Surrogate-model predictions

We ran ML-estimated r2SCAN+rVV10 on P63/mmc TaS2(0001) on Pm-3m YZn(111) and found that its W<sub>sep</sub> is 2.44 J m-2.

We ran ML-estimated r2SCAN+rVV10 on Pm-3m FeRh(110) on P-6m2 GaSe(0001) (remark: this method failed a lab check: work of separation) and found that its W<sub>sep</sub> is 0.63 J m-2.

When Fm-3m Co2MnAl(111) on F-43m GaP(110) is calculated with ML-estimated r2SCAN+rVV10 (remark: this method failed a lab check: work of separation), the W<sub>sep</sub> is 2.89 J m-2.

We ran ML-estimated r2SCAN+rVV10 on WN(10-10) deposited on hexagonal CdSe(11-20) (remark: this method failed a lab check: work of separation) and found that its W<sub>sep</sub> is 0.37 J m-2.

We ran ML-estimated r2SCAN+rVV10 on Mg<sub>2</sub>Sn(110) deposited on Y<sub>2</sub>Ge<sub>2</sub>O<sub>7</sub>(001) and found that its W<sub>sep</sub> is 1.06 J m-2.

When Ge<sub>4</sub>As<sub>2</sub>Te<sub>7</sub>(0001) deposited on SrZn<sub>2</sub>P<sub>2</sub>(0001) is calculated with ML-estimated r2SCAN+rVV10, the W<sub>sep</sub> is 0.54 J m-2.

When K<sub>3</sub>Bi(0001) deposited on RbTmO<sub>2</sub>(0001) is calculated with ML-estimated r2SCAN+rVV10, the W<sub>sep</sub> is 0.6 J m-2.

When Ni<sub>3</sub>Si(111) deposited on Pa(110) is calculated with ML-estimated r2SCAN+rVV10, the W<sub>sep</sub> is 4.22 J m-2.

When rhombohedral MoS<sub>2</sub>(0001) deposited on ilmenite-type CaSnO<sub>3</sub>(10-14) is calculated with ML-estimated r2SCAN+rVV10, the W<sub>sep</sub> is 0.43 J m-2.

When ThN(111) deposited on Al<sub>6</sub>Ge<sub>5</sub>(10-11) is calculated with ML-estimated r2SCAN+rVV10 (remark: this method failed a lab check: work of separation), the W<sub>sep</sub> is 2.9 J m-2.

When PtGe<sub>2</sub>(101) deposited on YCuS<sub>2</sub>(100) is calculated with ML-estimated r2SCAN+rVV10 (remark: this method failed a lab check: work of separation), the W<sub>sep</sub> is 0.83 J m-2.

When CoB(210) deposited on Zr(0001) is calculated with ML-estimated r2SCAN+rVV10, the W<sub>sep</sub> is 4.59 J m-2.

We ran ML-estimated r2SCAN+rVV10 on Pnnm OsSb2(101) on Pnnm CaBr2(010) and found that its W<sub>sep</sub> is 0.37 J m-2.

When NbPd<sub>3</sub>(101) deposited on rhombohedral Al<sub>2</sub>O<sub>3</sub>(01-12) is calculated with ML-estimated r2SCAN+rVV10 (remark: this method failed a lab check: work of separation), the W<sub>sep</sub> is 2.43 J m-2.

When Nb<sub>5</sub>Si<sub>3</sub>(100) deposited on fcc Co(100) is calculated with ML-estimated r2SCAN+rVV10, the W<sub>sep</sub> is 4.69 J m-2.

When Pb(111) on Hf-ended SrHfO3(010) (orthorhombic perovskite structure) is calculated with ML-estimated r2SCAN+rVV10 (remark: this method failed a lab check: a work of adhesion's change between two substrates), the W<sub>sep</sub> is 0.62 J m-2.